# A fitted model's guesses for possibly hypothetical materials (not simulated directly)

[ML-r2SCAN+rVV10] VSCl₃ (2L) (remark: this method failed a lab check): reversible work of separation per unit interface area = 0.184 J m-2
[ML-PBE0] Ga₉InO₂₄Si₃Y₂ [No. 60]: electronic dielectric constant = 3.25
[ML-DFT-r2SCAN] InLaNi [No. 189] (remark: without LO-TO splitting): highest phonon wavenumber at q = 0 (without LO–TO splitting) = 168 1/cm
[ML-r2SCAN+rVV10] SbSe₄Sn [No. 157]: plasma frequency ωp = 2.40 eV
[ML-r2SCAN with HSE06's shift] Se-As-Ge-Ga glass (25 at.% As, 20 at.% Ge and 9 at.% Ga, balance Se) (remark: a learned potential made the glass; this method failed a lab check): predicted optical band gap (Tauc) = 1.21 eV
[an ML model of the study of adsorption in HSE06+D4 (starting from r2SCAN's structures)] Zr2Cr3Re [R-3m], (10-11) surface: N* adsorption energy ΔE_ads (hybrid DFT, HSE06+D4) = -2.69 eV
[ML-r2SCAN+U] Gd₇Ir₁₆O₃₂ [No. 1]: bulk modulus = 176 GPa
[ML-r2SCAN+rVV10 with HSE06 band edges] tetragonal CaWO₄ (001)/cubic AlP (111)A: VBO (film − the substrate) = -3.85 eV
[ML-r2SCAN+rVV10] AgScSe₂ (101̄4) surface [No. 166]: IP = 5.38 eV
[ML-DFT-r2SCAN] Cr₈LuS₃Se₂₁Y₇ (101) surface [No. 62]: IP = 5.08 eV
[ML-DFT-r2SCAN] AgGa₉P₄Se₈ (001) surface [No. 5]: IP = 5.32 eV
[ML-r2SCAN+rVV10] AuCsGeSe₃ [No. 12]: predicted band gap Eg = 1.35 eV
[ML-DFT-r2SCAN] SrTeTiON glass (23.4 at.% Sr, 18.1 at.% Te, 2.7 at.% Ti, 37.4 at.% O and 18.4 at.% N) (remark: a learned potential made the glass): formation energy per atom = -1.82 eV/atom
[ML-DFT-r2SCAN] K2W3Re [Pmma], (210) surface: surface energy σ = 0.38 J m-2
[ML-r2SCAN with hybrid band edges] a-Al₂Hf₂O₇ in contact with 1L-WSe₂ (remark: a learned potential made the glass; this method failed a lab check): electron injection barrier = 1.57 eV
[ML-r2SCAN+rVV10] Os (0001) on top of Sr₂TiO₄ (001) (K2NiF4 type) (remark: this method failed a lab check): interfacial cleavage energy = 1.00 J m-2
[an ML model of the study of a defect (r2SCAN, against HSE06's band edges)] YThO3I [P4/nmm], interstitial H (remark: further charges may be stable): defect formation energy (DFE) with EF at the center of the band gap, under defect-favoring growth conditions = 1.68 eV
[ML-DD-RSH-CAM] O₉Sb₂SrTa₂ [No. 36], tantalum vacancy (remark: further charges may be stable): (0/+) defect level above the top of the valence band = 0.97 eV
[ML-r2SCAN with HSE06 band edges] BiCuPtS3 [P212121], Sc on Cu's site, in the growth that favours it most (remark: further charges may be stable): formation energy (EF = Eg/2) = 1.65 eV
[ML-DFT-r2SCAN] Be₄C₅Re₃ [No. 166]: resistivity ρ at 300 K = 26.8 uOhm cm
[ML-DFT-r2SCAN] BaF₈Li₂Pu [No. 37]: mh = 37 m_e
[ML-DFT-HSE06] zinc pyrovanadate (Zn₂V₂O₇) [No. 15]: electronic dielectric constant = 3.77
[ML-DFT-HSE06] osmium sesquisilicide (Os₂Si₃) [No. 60], silicon-site nitrogen (remark: further charges may be stable): (-/0) defect level above the top of the valence band = 0.89 eV
[ML-r2SCAN+U and HSE06] AgI₃Mn [No. 127]: ε(0) = 11.0